compound	space group	theory	formation energy E_f calculated with spin–orbit coupling (SOC) [eV/atom]
orthorhombic Ba3YSe4	Cmmm, orthorhombic	ML-r2SCAN	-2.26